Approximate values from a learned model for materials that may not exist (not first-principles results)

AlAsP (31.25% P)–In₀.₀₆₂₅Al₀.₄₃₇₅Ga₀.₅As₀.₃₇₅P₀.₆₂₅ heterointerface, coherently strained to (001)-oriented In₀.₃₇₅Ga₀.₆₂₅P / ML-HSE06 + SOC (remark: this method failed a lab check) / electron barrier from the first layer into the second 0.2 eV
In0.1875Al0.5Ga0.3125Sb/InAs on InP(001) / ML-HSE06 + SOC (remark: this method failed a lab check) / electron barrier from the first layer into the second -1.1 eV
In₀.₃₁₂₅Ga₀.₆₈₇₅As₀.₀₆₂₅Sb₀.₉₃₇₅–In₀.₁₈₇₅Al₀.₈₁₂₅As₀.₅₆₂₅Sb₀.₄₃₇₅ heterointerface, coherently strained to (001)-oriented In₀.₆₂₅Al₀.₃₇₅As / ML-HSE06 + SOC (remark: this method failed a lab check) / electron barrier from the first layer into the second 0.3 eV
GaAsP (37.5% P)–SiGe (93.75% Ge) heterointerface, coherently strained to (001)-oriented Si / ML-HSE06 + SOC (remark: this method failed a lab check) / electron barrier from the first layer into the second -0.1 eV
MgS0.75Te0.25/Zn0.6875Mg0.3125Se on Ge(110) / ML-HSE06 + SOC (remark: this method failed a lab check) / electron barrier from the first layer into the second -0.4 eV
Zn0.4375Cd0.5625Se/ZnS0.5Se0.25Te0.25 on AlSb(001) / ML-HSE06 + SOC (remark: this method failed a lab check) / electron barrier from the first layer into the second 0.3 eV
In₀.₈₇₅Ga₀.₁₂₅As₀.₈₇₅P₀.₁₂₅–InP heterointerface, coherently strained to (001)-oriented InP / ML-HSE06 + SOC (remark: this method failed a lab check) / electron barrier from the first layer into the second 0.4 eV
Al₀.₂₅Ga₀.₇₅P₀.₁₈₇₅Sb₀.₈₁₂₅–AlGaSb (18.75% Al) heterointerface, coherently strained to (001)-oriented GaSb / ML-HSE06 + SOC (remark: this method failed a lab check) / electron barrier from the first layer into the second 0.1 eV
ZnCdSe (43.75% Zn)–ZnCdS (31.25% Zn) heterointerface, coherently strained to (001)-oriented Zn₀.₅Cd₀.₅Se / ML-HSE06 + SOC (remark: this method failed a lab check) / electron barrier from the first layer into the second 0.1 eV
GaN–Mg₀.₂₅Cd₀.₀₆₂₅Zn₀.₆₈₇₅O heterointerface, coherently strained to (0001)-oriented ZnO / ML-HSE06 + SOC (remark: this method failed a lab check) / electron barrier from the first layer into the second -0.2 eV
InAlN (12.5% In)–InAlN (25% In) heterointerface, coherently strained to (10−10)-oriented ZnO / ML-HSE06 + SOC (remark: this method failed a lab check) / electron barrier from the first layer into the second -0.5 eV
Si0.34375Ge0.65625/Si0.96875Ge0.03125 on Si0.71875Ge0.28125(001) / ML-HSE06 + SOC (remark: this method failed a lab check) / electron barrier from the first layer into the second -0.4 eV
InAlSb (18.75% In)–InAlSb (43.75% In) heterointerface, coherently strained to (001)-oriented GaSb / ML-HSE06 + SOC (remark: this method failed a lab check) / electron barrier from the first layer into the second 0.0 eV
In₀.₈₁₂₅Ga₀.₁₈₇₅As₀.₀₆₂₅P₀.₉₃₇₅–InGaAs (87.5% In) heterointerface, coherently strained to (110)-oriented InP / ML-HSE06 + SOC (remark: this method failed a lab check) / electron barrier from the first layer into the second -0.3 eV
In0.5Ga0.5As/In0.5Ga0.5As0.125P0.875 on GaAs(110) / ML-HSE06 + SOC (remark: this method failed a lab check) / electron barrier from the first layer into the second 0.4 eV
Al0.9375Ga0.0625As/In0.3125Al0.6875As on GaAs(110) / ML-HSE06 + SOC (remark: this method failed a lab check) / electron barrier from the first layer into the second 0.0 eV